# Approximate values from a learned model (not first-principles results)

## barium peroxide (BaO$_{2}$) in C2/c, Cl-on-O substitution (Cl$_\text{O}$)
ML-r2SCAN with HSE06 band edges results
remark: further charges may be stable
trap level E$_{t}$ − E$_{v}$ (+1/0): 1.48 eV

## Ac6In5As2P9 in P21/m, Zr on Ac's site
ML-hybrid DFT (HSE06) results
remark: further charges may be stable
trap level E$_{t}$ − E$_{v}$ (+1/0): 0.85 eV

## CZGSe (Cu$_{2}$ZnGeSe$_{4}$) in I$\bar{4}$2m, Al-on-Zn substitution (Al$_\text{Zn}$)
ML-hybrid DFT (HSE06) results
remark: further charges may be stable
trap level E$_{t}$ − E$_{v}$ (+1/0): 0.80 eV

## strontium hafnium sulfide (SrHfS$_{3}$) in C2/m, Sr self-interstitial (Sr$_\text{i}$)
ML-DD-RSH-CAM results
remark: further charges may be stable
trap level E$_{t}$ − E$_{v}$ (+1/0): 2.42 eV

## MgHg2Te3 in Imm2, Cr on Mg's site
ML-hybrid DFT (HSE06) results
remark: further charges may be stable
trap level E$_{t}$ − E$_{v}$ (+1/0): 0.14 eV

## GeKSb in P6$_{3}$mc, S-on-Sb substitution (S$_\text{Sb}$)
ML-hybrid DFT (HSE06) results
remark: further charges may be stable
trap level E$_{t}$ − E$_{v}$ (+1/0): 0.47 eV

## SrP2O4 in Pnma, F on O's site
ML-r2SCAN with HSE06 band edges results
remark: further charges may be stable
trap level E$_{t}$ − E$_{v}$ (+1/0): 2.70 eV

## GeNa$_{2}$O$_{5}$Ti in P1, O vacancy defect (Vac$_\text{O}$)
ML-r2SCAN with HSE06 band edges results
remark: further charges may be stable
trap level E$_{t}$ − E$_{v}$ (+1/0): 3.91 eV